# Learned estimates of DFT results for known or invented materials (not first-principles results)

With an ML model of the study of a defect (r²SCAN, against HSE06's band edges), we obtain for a Fe-on-Sc substitution in O6 Rh1 Sc3 [No. 148] (remark: further charges may be stable) a defect formation energy at mid-gap under the most favorable growth conditions of 0.57 eV. With an ML model of the study of a defect (r²SCAN, against HSE06's band edges), we obtain for a F-on-O substitution in Hf1 O6 W1 Zn1 [No. 146] (remark: further charges may be stable) a defect formation energy at mid-gap under the most favorable growth conditions of -0.77 eV. Calculations on a N-on-O substitution in O6 V2 Zn1 [No. 60] (in the growth that favours it most) with ML-r²SCAN with HSE06 band edges (remark: further charges may be stable) yield a formation energy (EF = Eg/2) of 3.75 eV. With an ML model of the study of a defect (r²SCAN, against HSE06's band edges), we obtain for interstitial Ag in Bi3VO7 [C2221] (remark: further charges may be stable) a defect formation energy at mid-gap under the most favorable growth conditions of 1.78 eV. Calculations on Te on Zn's site in Zn3TeSe2 [Cc] (in the growth that favours it most) with ML-r²SCAN+rVV10 with HSE06 band edges (remark: further charges may be stable) yield a formation energy (EF = Eg/2) of 2.47 eV. Calculations on a Ga-on-Ti substitution in Bi2 O7 Ti2 [No. 12] (in the growth that favours it most) with ML-r²SCAN with HSE06 band edges (remark: further charges may be stable) yield a formation energy (EF = Eg/2) of -0.02 eV. With an ML model of the study of a defect (r²SCAN+rVV10, against HSE06's band edges), we obtain for Si on Bi's site in CaBi2O4 [C2/m] (remark: further charges may be stable) a defect formation energy at mid-gap under the most favorable growth conditions of 1.78 eV. Calculations on a La-on-Ba substitution in Ba2 Li1 N4 Re1 [No. 11] (in the growth that favours it most) with ML-r²SCAN with HSE06 band edges (remark: further charges may be stable) yield a formation energy (EF = Eg/2) of -0.92 eV. Calculations on antisite Ag on the Hg sublattice in Ag2 Ge1 Hg1 S4 [No. 31] (in the growth that favours it most) with ML-r²SCAN with HSE06 band edges (remark: further charges may be stable) yield a formation energy (EF = Eg/2) of 0.17 eV. Calculations on a vacancy on the Ba sublattice in Ba3 O2 Se1 [No. 164] (in the growth that favours it most) with ML-r²SCAN with HSE06 band edges (remark: further charges may be stable) yield a formation energy (EF = Eg/2) of 0.73 eV. With ML-r²SCAN with HSE06 band edges, we obtain for an O interstitial in C₁₃H₁₁N₃O [No. 2] (in the growth that favours it most) (remark: further charges may be stable) a formation energy (EF = Eg/2) of 1.65 eV. Calculations on a vacancy on the La sublattice in Ba7 La2 Mg1 O15 Sn1 [No. 8] (in the growth that favours it most) with ML-r²SCAN with HSE06 band edges (remark: further charges may be stable) yield a formation energy (EF = Eg/2) of 0.79 eV. With ML-r²SCAN+rVV10 with HSE06 band edges, we obtain for a vacancy on the Cu sublattice in Cu2 Ge1 S4 Zn1 [No. 82] (in the growth that favours it most) (remark: further charges may be stable) a formation energy (EF = Eg/2) of 0.02 eV. Calculations on Mn on Cu's site in Cu2Al2SeS3 [C2] (in the growth that favours it most) with ML-r²SCAN with HSE06 band edges (remark: further charges may be stable) yield a formation energy (EF = Eg/2) of 0.45 eV. With ML-r²SCAN with HSE06 band edges, we obtain for a vacancy on the W sublattice in N5 Sc3 W1 [No. 2] (in the growth that favours it most) (remark: further charges may be stable) a formation energy (EF = Eg/2) of 5.75 eV. Calculations on interstitial Al in SiC [P63mc] (in the growth that favours it most) with ML-r²SCAN with HSE06 band edges (remark: further charges may be stable) yield a formation energy (EF = Eg/2) of 6.83 eV. Calculations on a B-on-C substitution in Al4 C2 S1 Se1 [No. 82] (in the growth that favours it most) with ML-r²SCAN with HSE06 band edges (remark: further charges may be stable) yield a formation energy (EF = Eg/2) of 1.95 eV. With ML-r²SCAN with HSE06 band edges, we obtain for S vacancy in Er2S3 [Fddd] (in the growth that favours it most) (remark: further charges may be stable) a formation energy (EF = Eg/2) of 0.54 eV. Calculations on interstitial Te in SrNb3F9 [P-1] with an ML model of the study of a defect (r²SCAN+rVV10, against HSE06's band edges, with one trapped carrier's self-interaction removed) (remark: further charges may be stable) yield a defect formation energy at mid-gap under the most favorable growth conditions of 2.34 eV. Calculations on a F-on-O substitution in Hf2 La2 O7 [No. 12] (in the growth that favours it most) with ML-r²SCAN with HSE06 band edges (remark: further charges may be stable) yield a formation energy (EF = Eg/2) of -0.93 eV. With ML-r²SCAN with HSE06 band edges, we obtain for a vacancy on the O sublattice in Ca1 O3 Sn1 [No. 140] (in the growth that favours it most) (remark: further charges may be stable) a formation energy (EF = Eg/2) of 0.12 eV. Calculations on Mg on In's site in In2O3 [Ia-3] with an ML model of the study of a defect (r²SCAN, against HSE06's band edges, with one trapped carrier's self-interaction removed) (remark: further charges may be stable) yield a defect formation energy at mid-gap under the most favorable growth conditions of 1.63 eV. With ML-r²SCAN with HSE06 band edges, we obtain for a Li interstitial defect in Ho1 K3 Sb2 [No. 164] (in the growth that favours it most) (remark: further charges may be stable) a formation energy (EF = Eg/2) of 0.34 eV. Calculations on a Mg-on-Ga substitution in Ga1 P1 [No. 186] with an ML model of the study of a defect (r²SCAN, against HSE06's band edges) (remark: further charges may be stable) yield a defect formation energy at mid-gap under the most favorable growth conditions of 0.28 eV.